Estimates, from a fitted model

# ML-estimated band gap [eV]; ML-estimated volume per atom V₀ [Å³]; ML-estimated isotropic shear modulus [GPa]
aluminum nickel selenide (Al$_{2}$NiSe$_{4}$): 1.32 22.0 21.4
thallium molybdenum vanadium selenide (Tl$_{0.94}$Mo$_{1.2}$V$_{1.8}$Se$_{3}$): 0.21 20.4 27.0
BiClS$_{4}$Sb$_{2}$ (C2/m): 1.46 24.8 16.9
Ba$_{0.8}$Sr$_{0.2}$MgSbF: 1.43 25.6 27.6
sodium yttrium selenide (NaYSe$_{2}$): 3.23 25.4 26.3
manganese gallium iron telluride (Mn$_{0.2}$Ga$_{2}$Fe$_{0.8}$Te$_{4}$): 1.03 28.9 19.0
Cu$_{2}$GeTe$_{1.72}$O$_{1.28}$: 0.67 19.93 18.7
Rb1.8Cs0.2TeI6: 1.41 43.5 6.1
As$_{2}$Cd$_{3}$Mg$_{3}$P$_{3}$Pr: 1.11 22.7 35.9
CrAg0.82Tl0.18Se2: 0.55 20.7 25.5
BDyS$_{3}$: 2.75 19.15 32.3
gallium bismuth arsenide (GaBi$_{0.04}$As$_{0.96}$) (F$\bar{4}$3m): 1.12 23.0 44.6
zinc mercury selenide (Zn$_{0.92}$Hg$_{0.08}$Se): 2.10 23.1 27.0
Si$_{0.15}$Ge$_{0.85}$SbO$_{3}$ (P$\bar{3}$1m): 3.54 16.03 25.9
Cs2Te0.6Se0.4Cl6: 2.75 31.0 7.0
molybdenum tungsten sulfide (Mo$_{0.34}$W$_{0.66}$S$_{2}$): 2.04 17.81 41.3
Ba$_{0.7}$Sr$_{0.3}$H$_{2}$CClO$_{3}$: 5.04 13.31 17.0
AgAs$_{0.05}$Sb$_{0.95}$O$_{2}$: 2.48 16.00 16.5
K6PO5Cl: 4.80 20.4 13.8
AlBS4Sn: 2.54 20.5 21.6
indium gallium phosphide (In$_{0.8}$Ga$_{0.2}$P): 1.62 24.3 36.8
BaKLi$_{3}$O$_{5}$Sn: 4.26 13.22 42.3
barium dysprosium tantalum oxide (Ba$_{2}$DyTaO$_{6}$): 4.41 15.15 86
Si$_{0.85}$Sn$_{0.15}$BiTe$_{3}$: 0.21 32.4 14.4
AsMgO$_{3}$Rb: 4.61 16.28 25.9
Si0.046Ga0.0003Sn0.0087Ge0.945: 0.71 22.7 47.8
LiS$_{4}$SiY: 3.62 20.9 23.8
TlSb4Se3 (P4/mmm): 0.65 28.7 16.0
Ba$_{6}$C$_{2}$FeN$_{7}$: 1.33 20.5 21.0
indium silver telluride (In$_{4}$Ag$_{2}$Te$_{7}$): 0.84 33.2 14.3
potassium lutetium oxide (KLuO$_{2}$): 5.97 15.29 60
ZnMo0.5W0.5O4: 3.44 12.57 37.7